Estimated by a model fitted to DFT

With surrogate r²SCAN+rVV10, we obtain for R3m ZrCl2(0001) on C2/c ZnSiO3(010) a work of interfacial separation of 0.26 J/m2.

Calculations on Bi2Al4O9 (100) covered by GdScO3 (001) with surrogate r²SCAN+rVV10 yield a work of interfacial separation of 0.87 J/m2.

With surrogate r²SCAN+rVV10, we obtain for LuMg (100) covered by YSi (001) a work of interfacial separation of 2.06 J/m2.

With surrogate r²SCAN+rVV10, we obtain for P4/nmm SrTiN2(001) on Pnma NaMgF3(001) a work of interfacial separation of 0.57 J/m2.

With surrogate r²SCAN+rVV10, we obtain for Ca2SnO4 (010) covered by LaCu2 (10-10) (remark: this method failed a lab check: work of separation) a work of interfacial separation of 3.01 J/m2.

With surrogate r²SCAN+rVV10, we obtain for KMgF3 (100) covered by PdGe (101) (remark: this method failed a lab check: work of separation) a work of interfacial separation of 0.46 J/m2.

With surrogate r²SCAN+rVV10, we obtain for MoGe2 (101) covered by Mo (110) a work of interfacial separation of 3.94 J/m2.

Calculations on Ta3Al2C (110) covered by PtSb (10-10) with surrogate r²SCAN+rVV10 yield a work of interfacial separation of 2.99 J/m2.

With surrogate r²SCAN+rVV10, we obtain for Al (111) on HfO2 (001) (baddeleyite type) (remark: this method failed a lab check: a work of adhesion's change between two substrates) a work of separation (WoS) of 1.28 J/m2.

Calculations on P42/mnm CrO2(100) on Pnma SrCO3(100) with surrogate r²SCAN+rVV10 (remark: this method failed a lab check: work of separation) yield a work of interfacial separation of 1.07 J/m2.

Calculations on SrHfO3 (010) covered by RbDyO2 (0001) with surrogate r²SCAN+rVV10 yield a work of interfacial separation of 0.37 J/m2.

Calculations on Pmn21 Ag3PS4(100) on I41/amd TbAsO4(100) with surrogate r²SCAN+rVV10 yield a work of interfacial separation of 0.63 J/m2.

With surrogate r²SCAN+rVV10, we obtain for Nb (110) on ζ-Fe2N-structured W2C (111) (remark: this method has passed no lab check, and failed one on pairs that react) a work of separation (WoS) of 4.32 J/m2.

With surrogate r²SCAN+rVV10, we obtain for ZrRh3 (100) covered by PtTe (0001) a work of interfacial separation of 2.38 J/m2.

With surrogate r²SCAN+rVV10, we obtain for MgTiO3 (0001) covered by FeSn (0001) (remark: this method failed a lab check: work of separation) a work of interfacial separation of 0.7 J/m2.

With surrogate r²SCAN+rVV10, we obtain for Ta3B2 (110) covered by VNi3 (112) a work of interfacial separation of 5.16 J/m2.